Learned estimates of DFT results (not simulated directly).

1L BiOBr supported on Al (111) by ML-r2SCAN+rVV10 with HSE06 band edges (remark: this method failed a lab check) => electron barrier -0.36 eV
1L GaTe supported on Ga (010) by ML-r2SCAN+rVV10 with HSE06 band edges (remark: this method failed a lab check) => electron barrier 0.66 eV
1L ZrSe2 supported on TiN (100) by ML-r2SCAN+rVV10 with HSE06 band edges (remark: this method failed a lab check) => electron barrier 0.18 eV
1L GaSe supported on Zr (0001) by ML-r2SCAN+rVV10 with HSE06 band edges (remark: this method failed a lab check) => electron barrier 1.60 eV